ML-r2SCAN meta-GGA predicts that Hf5TaGaC2S2 in P4/mmm has a r2SCAN plasma frequency of 3.99 eV.